glassy Si0.63Ti0.37O1.45N0.36 by ML-r2SCAN (remark: a learned potential made the glass) → estimated bandgap with tail states 2.16 eV